compound & space group & system & theory & remark & result \\
\hline
LaFeAl$_{4}$ & Cmcm & neutral vacancy on the Fe sublattice (VFe), Fe-rich & ML-r²SCAN & - & formation enthalpy 1.0 eV \\
Ba$_{3}$AlGaS$_{6}$ & C2/c & - & ML-HSE06 & - & ε$_{∞}$ 4.7 \\
CoSi$_{2}$ (110) on top of HoTl (110) & - & - & ML-r2SCAN+rVV10 & this method failed a lab check & interface separation energy 2.8 J/m^2 \\
Y$_{4}$ZrMg$_{5}$ & I4/m & - & ML-r2SCAN+rVV10 & - & compression modulus 48 GPa \\
AlSb (100) on top of V$_{2}$GaC (0001) & - & - & ML-r2SCAN+rVV10 & this method failed a lab check & interface separation energy 3.1 J/m^2 \\
PtZn on Cd$_{2}$SeTe (001) & - & - & ML-r2SCAN with HSE06 band edges & this method failed a lab check & n-type SBH 0.0 eV \\
ScAs3Se6 & P-1 & - & ML-r2SCAN+rVV10 & - & ΔH$_{f}$ -0.5 eV atom⁻¹ \\
glassy In$_{4}$As$_{6}$Te$_{32}$S$_{58}$ (at.%) & - & - & ML-r2SCAN+rVV10 & a learned potential made the glass & mass density (ρ) 3.9 g/cc \\
double-layer Bi$_{2}$Te$_{2}$S & - & - & ML-r2SCAN+rVV10 & this method failed a lab check & separation work 0.29 J/m^2 \\
junction between Al$_{0.6875}$In$_{0.3125}$As and In$_{0.4375}$Al$_{0.3125}$Ga$_{0.25}$As (substrate: GaAs(001)) & - & - & ML-HSE06 + SOC & this method failed a lab check & conduction-band offset (In$_{0.4375}$Al$_{0.3125}$Ga$_{0.25}$As minus In$_{0.3125}$Al$_{0.6875}$As) -0.3 eV \\
SrUO$_{4}$ & Pbcm & - & ML-r²SCAN & - & ε$_{∞}$ 4.3 \\
La2Mo2Au & Immm & - & ML-r²SCAN & - & modulus of elasticity in shear 25 GPa \\
MgSi$_{2}$O$_{5}$ & P$\bar{1}$ & migration of the Mg vacancy, ion charge: 2, path: the easiest & ML-r2SCAN on a learned potential's paths & - & activation energy for migration 2.4 eV \\
Ca$_{3}$AsN (100)/BeO$_{2}$H$_{2}$ (011) heterojunction & - & - & ML-r2SCAN+rVV10 with HSE06 band edges & - & valence-band offset (Ca$_{3}$AsN minus BeO$_{2}$H$_{2}$) 5.3 eV \\
Cd(0001) on MoO2(100) (tugarinovite structure) & - & - & ML-r2SCAN+rVV10 & this method failed a lab check & work of interfacial separation per unit area 0.8 J/m^2 \\
SrTiB$_{12}$ & Fm$\bar{3}$m & - & ML-r²SCAN & - & modulus of elasticity in shear 137 GPa \\